Machine-learning estimates, not calculations

Formula & Method & Remark & Result \\
\hline
orthorhombic KNbO3(100)/tetragonal ZrO2(001) interface & ML-estimated r2SCAN+rVV10 & - & ideal work of separation (W_sep) 0.7 J/m2 \\
cubic Hg3S2Cl2(100)/cubic C(100) interface & ML-estimated r2SCAN+rVV10 & - & ideal work of separation (W_sep) 1.4 J/m2 \\
tetragonal Mo5Ge3(100)/orthorhombic TiSi(210) interface & ML-estimated r2SCAN+rVV10 & - & ideal work of separation (W_sep) 2.3 J/m2 \\
monoclinic CuAl(001)/monoclinic NdS2(100) interface & ML-estimated r2SCAN+rVV10 & this method failed a lab check: work of separation & ideal work of separation (W_sep) 1.4 J/m2 \\
Im-3m Na(100) on P4/mbm V3B2(100) & ML-estimated r2SCAN+rVV10 & - & ideal work of separation (W_sep) 1.5 J/m2 \\
I41md NbP(001) on I-42d AgAlSe2(101) & ML-estimated r2SCAN+rVV10 & this method failed a lab check: work of separation & ideal work of separation (W_sep) 2.2 J/m2 \\
cubic Fe3O4(111)/hexagonal MoTe2(0001) interface & ML-estimated r2SCAN+rVV10 & this method failed a lab check: work of separation & ideal work of separation (W_sep) 0.9 J/m2 \\
β′-NbRu(110)/orthorhombic RuGa2(010) interface & ML-estimated r2SCAN+rVV10 & this method failed a lab check: work of separation & ideal work of separation (W_sep) 4.1 J/m2 \\
Pm-3m Cu3Au(100) on P63/mmc Ta3AlC2(0001) & ML-estimated r2SCAN+rVV10 & - & ideal work of separation (W_sep) 4.6 J/m2 \\
orthorhombic CaAg(010)/monoclinic Hf2Te(001) interface & ML-estimated r2SCAN+rVV10 & - & ideal work of separation (W_sep) 1 J/m2 \\
fcc Ac(100)/cubic SiGe(110) interface & ML-estimated r2SCAN+rVV10 & this method failed a lab check: work of separation & ideal work of separation (W_sep) 2.4 J/m2 \\
cubic HfW2(111)/fcc Cu(111) interface & ML-estimated r2SCAN+rVV10 & - & ideal work of separation (W_sep) 4.2 J/m2 \\
cubic TbHg(100)/chalcopyrite CuAlTe2(001) interface & ML-estimated r2SCAN+rVV10 & this method failed a lab check: work of separation & ideal work of separation (W_sep) 2.1 J/m2 \\
P-62m Pd2Si(10-10) on P41212 Ti5Si4(001) & ML-estimated r2SCAN+rVV10 & - & ideal work of separation (W_sep) 3.9 J/m2 \\
C2/c BiVO4(11-1) on Pmc21 AlGaN2(010) [wurtzite (10-10)] & ML-estimated r2SCAN+rVV10 & - & ideal work of separation (W_sep) 1.1 J/m2 \\
cubic Xe(110)/rhombohedral CsICl2(01-12) interface & ML-estimated r2SCAN+rVV10 & - & ideal work of separation (W_sep) 0.1 J/m2 \\
tetragonal HfSiS(001)/orthorhombic Si2N2O(110) interface & ML-estimated r2SCAN+rVV10 & this method failed a lab check: work of separation & ideal work of separation (W_sep) 1.5 J/m2 \\
cubic LuPd(111)/α2-Ti3Al(0001) interface & ML-estimated r2SCAN+rVV10 & - & ideal work of separation (W_sep) 3.1 J/m2 \\
hexagonal ScB2(0001)/orthorhombic Na2PtO2(011) interface & ML-estimated r2SCAN+rVV10 & this method failed a lab check: work of separation & ideal work of separation (W_sep) 1.1 J/m2 \\
fcc Pt(111)/tetragonal Nb5Te4(100) interface & ML-estimated r2SCAN+rVV10 & - & ideal work of separation (W_sep) 1.7 J/m2 \\
Ti(0001) on LiGaO2(100) (β-NaFeO2 structure) & ML-estimated r2SCAN+rVV10 & this method failed a lab check: a work of adhesion's change between two substrates & separation work 3 J/m2 \\
hexagonal TaB2(0001)/orthorhombic HfSi(110) interface & ML-estimated r2SCAN+rVV10 & - & ideal work of separation (W_sep) 4 J/m2 \\
P-3m1 Ag2F(01-11) on R-3m RbYS2(10-14) & ML-estimated r2SCAN+rVV10 & this method failed a lab check: work of separation & ideal work of separation (W_sep) 0.9 J/m2 \\
cubic KBr(110)/ε-ZnO2H2(101) interface & ML-estimated r2SCAN+rVV10 & - & ideal work of separation (W_sep) 0.4 J/m2 \\